Machine-learning estimates, not calculations

- zincblende zinc(II) sulfide, interstitial F (F_i) diffusion, -1 charge state: estimated HSE06 migration barrier 1.2 eV
- zincblende cadmium(II) telluride, interstitial Ge (Ge_i) diffusion, neutral: ML-estimated r2SCAN migration barrier 0.54 eV
- zincblende indium monophosphide, C–vacancy pair moving on the P sublattice, neutral: ML-HSE06 migration barrier 2.29 eV
- 4H-carborundum, vanadium–vacancy pair moving on the Si sublattice, -1 charge state: ML-estimated r2SCAN migration barrier 4.47 eV
- zincblende aluminium arsenide, Sr–vacancy pair moving on the Al sublattice, -4 charge state: estimated r2SCAN migration barrier 2.29 eV
- wurtzite aluminium nitride, interstitial Co (Co_i) diffusion, +3 charge state: ML-estimated r2SCAN migration barrier 2.81 eV
- TiO2 in I41/amd, Pd migration by the interstitial mechanism, anatase, charge 0: estimated r2SCAN migration barrier 0.81 eV
- cuprite dicopper oxide, interstitial S (S_i) diffusion, neutral: ML-r2SCAN migration barrier 0.6 eV